Neural-network predictions for materials that may not exist (not simulated directly)

| formula | symmetry | system | method | surface energy γ [J/m2] |
|---|---|---|---|---|
| SrNdScGeO6 (11-1) surface | P21/m | - | ML-r2SCAN | 1.31 |
| TaAg3Se2S5 (100) surface | Pmn21 | - | ML-r2SCAN | 0.16 |
| Sb5S8 (211) surface | F-43m | - | ML-r2SCAN+rVV10 | 0.21 |
| Ti7Ga7Pt3Rh3 (110) surface | P4/n | - | ML-r2SCAN | 1.88 |
| BaCa7C4S2O14 (001) surface | P-1 | - | ML-r2SCAN | 0.58 |
| Tc2Co4Ta3 (201) surface | Pmma | - | ML-r2SCAN | 2.88 |
| Pr3TiO5N (100) surface | Cmc21 | - | ML-r2SCAN | 1.09 |
| Au3TiTe4 (001) surface | P2/m | - | ML-r2SCAN+rVV10 | 0.31 |
| SrPtTi | P-6m2 | (11-20) surface | ML-r2SCAN | 0.94 |
| Ti2CoPd | C2/m | (010) surface | ML-r2SCAN | 1.89 |
| Ag4In4(MoO4)(SO4)7 (010) surface | Cm | - | ML-r2SCAN | 0.47 |
| KHg2AlO4 (001) surface | I222 | - | ML-r2SCAN | 0.53 |
| AgZn | Pm-3m | (221) surface | ML-LDA | 1.32 |
| NaInTe2F10·2H2O (100) surface | P1 | - | ML-r2SCAN | 0.23 |
| Ca3Bi4O9 (111) surface | Cc | - | ML-r2SCAN | 0.59 |
| AlZn2SbP8 | Fddd | (101) surface | ML-r2SCAN | 0.57 |
| La3PtZn3 (010) surface | Imm2 | - | ML-r2SCAN | 0.85 |
| Th3ZrTiN5 (001) surface | Cm | - | ML-r2SCAN | 1.46 |
| Ho5Tl3 (0001) surface | P63/mcm | - | ML-r2SCAN | 1.02 |
| CaGd3Y2Mg2GaO12 (210) surface | P4 | - | ML-r2SCAN | 1.37 |
| Ag2SiTe3 (100) surface | Cc | - | ML-r2SCAN | 0.22 |
| MnFeRhGe (110) surface | Pmn21 | - | ML-r2SCAN | 1.52 |
| Y3Ga (321) surface | Pm-3n | - | ML-r2SCAN | 1.05 |
| chalcopyrite BeSnP2 (110) surface | - | - | ML-r2SCAN+rVV10 | 1.15 |